Calculated results with some random noise added

| compound | space group | case | theory | remark | result |
|---|---|---|---|---|---|
| wurtzite GaN | P63mc | F on N's site next to F on N's site | approximate HSE06 | - | E_B (neutral) 1.22 eV |
| TiN | Fm-3m | Zr migration by the vacancy mechanism, rock-salt, on Ti's site, paired with a vacancy of Ti | approximate r2SCAN | - | hopping barrier for long-range diffusion (in all three dimensions) 4.73 eV |
| ZnO | - | vacancy-assisted Ti on Zn sites (with V_Zn), q = 0, wurtzite | approximate r2SCAN | - | long-range migration barrier (within the (0 0 1) plane) 1.77 eV |
| zinc-blende GaAs | F-43m | 1NN complex of one In atom in place of a host Ga atom with the Se-on-As substitution | approximate HSE06 | - | charge-neutral pair binding energy 0.12 eV |
| Si | Fd-3m | Mg on interstitial sites [+2], diamond-cubic | approximate r2SCAN | - | activation energy for migration (in all three dimensions) 1.04 eV |
| fluorite CaF2 | - | complex of La in place of one Ca atom and O on the F site | approximate HSE06 | the host may rearrange around La_Ca–O_F(+2); the host may rearrange around O_F(+1) | fixed-charge binding energy (q = +2) -0.63 eV |
| alpha-quartz SiO2 | - | single Hf atom replacing Si immediately neighbouring interstitial Cu | approximate HSE06 | - | binding energy of the pair in charge state +2 0.24 eV |
| monoclinic HfO2 | - | first-neighbour pair formed by Ti occupying one Hf site and an empty O lattice site | approximate HSE06 | - | ε(+2/+1) − E_V 2.93 eV |
| InGaZnO4 | - | interstitial Be atom [+2], ordered crystalline | approximate r2SCAN | - | migration barrier (along [0 1 0]) 1.11 eV |
| AlAs | - | mobile interstitial Ge [0], zinc-blende | approximate r2SCAN | - | migration barrier (in all three dimensions) 0.65 eV |
| monoclinic ZrO2 | P21/c | Sc_Zr-Sc_Zr complex | approximate HSE06 | - | complex binding energy for total charge 0 1.04 eV |
| 4H-SiC | P63mc | Si substituting for C paired with an O interstitial | approximate HSE06 | the host may rearrange around Si_C–O_i(+4); Si_C–O_i(+4) may not be converged | E(+4/+2) − E_VBM 0.5 eV |
| bixbyite Sc2O3 | - | -4 state of Ca substituting Sc and migrating via a Sc vacancy | approximate r2SCAN | The guest and the vacancy have formal charges of one sign, so they may repel, and be kept together only by the definition | migration barrier (in all three dimensions) 2.75 eV |
| zinc-blende InP | - | Mg_In-V_P complex | approximate HSE06 | - | binding energy at E_F = the valence band's top 0.87 eV |
| rhombohedral LaAlO3 | R-3c | N on the O sublattice immediately neighbouring the V_La defect | approximate HSE06 | - | -3/-4 level, VBM-referenced 3.31 eV |
| bulk 2H-MoS2 | - | Cl_S-V_Mo complex | approximate HSE06 | Cl_S–v_Mo(-3) may not be converged | ε(-2/-3) above the valence band maximum 1.4 eV |
| hexagonal La2O3 | - | yttrium at a lanthanum site beside nitrogen substituting for oxygen | approximate HSE06 | the host may rearrange around N_O–Y_La(+2) | thermodynamic +2/0 level above the valence band 2.26 eV |
| W | - | In_W bound to a nearest-neighbour W vacancy, bcc | approximate r2SCAN | - | rate-limiting migration barrier (in all three dimensions) 2.68 eV |
| rock-salt TiC | - | Ni_Ti–V_Ti pair | approximate r2SCAN | The search reached its limit of time before it had tried every likely hop, so a lower path is likelier than usual; The C atoms round a vacancy of Ti can bond to each other in many ways, of which a search meets only some | rate-limiting migration barrier (in all three dimensions) 5.62 eV |
| HfSiO4 | I41/amd | P on Si's site next to interstitial H | approximate HSE06 | some electrons of P_Si–H_i(-4) may be the host's own; the host may rearrange around P_Si–H_i(-6); some electrons of P_Si–H_i(-6) may be the host's own; P_Si–H_i(-6) may not be converged | transition level below conduction band (-4/-6) 0.33 eV |
| zinc-blende CdTe | - | Ga on Cd's site next to interstitial H | approximate HSE06 | - | +2/0 thermodynamic level (from VBM) 0.91 eV |
| SrTiO3 | I4/mcm | vanadium migration by the interstitial mechanism, tetragonal, charge +5 | approximate r²SCAN | - | 3D migration barrier 2.37 eV |
| MgO | Fm-3m | F at a site normally held by O with a single Ti atom replacing Mg as its nearest neighbour | approximate HSE06 | - | complex binding energy for total charge 0 -0.02 eV |
| cubic Y2O3 | Ia-3 | substitutional N on the O site directly beside a vacancy left by a missing O atom | approximate HSE06 | - | charge-neutral pair binding energy 1.56 eV |